Properties predicted by machine learning for possibly hypothetical materials (not calculations):

When the crystalline MoScN2/a-HfSiO4 interface, interfacial oxygen 2 nm⁻² is calculated with ML-r2SCAN meta-GGA (remark: a learned potential made the glass), the work per unit area to separate the interface without relaxation is 2.49 J/m^2.

We ran ML-r2SCAN meta-GGA on the La3W/a-Al2O3 interface (remark: a learned potential made the glass) and found that its work per unit area to separate the interface without relaxation is 2.90 J/m^2.

We ran ML-r2SCAN meta-GGA on the Al3Ir/a-SiO2 interface (remark: a learned potential made the glass) and found that its work per unit area to separate the interface without relaxation is 0.92 J/m^2.

When the crystalline Zr3CdN4/a-ZrO2 interface is calculated with ML-r2SCAN meta-GGA (remark: a learned potential made the glass), the work per unit area to separate the interface without relaxation is 2.30 J/m^2.